Rough figures, taken from calculations and perturbed at random

1. BeO (P63mc), Zr migration by the interstitial mechanism, wurtzite, charge +2: approximate HSE06 (remark: If the spin changes on the way, to 2 unpaired electrons, the barrier in r2SCAN could be as low as 1.98 eV) migration energy (within the (0 0 1) plane) 1.59 eV
2. α-Al2O3, C-on-O substitution in the first coordination shell of the Hf_Al substitutional defect: approximate HSE06 energy of the +3/+2 transition above the valence band top 2.19 eV